At the ML-r²SCAN+rVV10 with HSE06 band edges level, a P-on-Si substitution in Sc2YLiSiSe7 (P4mm, no. 99) (at the chemical potential limit most favorable to the defect) (remark: further charges may be stable) shows an energy of defect formation with the Fermi level at the gap centre of 0.75 eV. According to ML-r²SCAN with HSE06 band edges, the O self-interstitial in ReZr8Hf7O32 (R32, no. 155) (at the chemical potential limit most favorable to the defect) (remark: further charges may be stable) has an energy of defect formation with the Fermi level at the gap centre of 1.36 eV. At the ML-r²SCAN with HSE06 band edges level, a N-on-O substitution in Nb2Sr4O9 (P63/m, no. 176) (at the chemical potential limit most favorable to the defect) (remark: further charges may be stable) shows an energy of defect formation with the Fermi level at the gap centre of 1.67 eV. According to ML-r²SCAN with HSE06 band edges, interstitial Na in NaSmS2 (R-3m) (in the growth that favours it most) (remark: further charges may be stable) has an energy of defect formation with the Fermi level at the gap centre of -0.18 eV.